# Estimates from a network trained on simulations (not calculations)

Q: What does ML-r2SCAN with HSE06 band edges give for a Na substitutional on Ca in Bi2Zn2CaCs4O8 (P4/mmm) (in the growth limit that most favours this defect) (remark: further charges may be stable)?
A: The formation energy for EF in the middle of the band gap is 0.20 eV.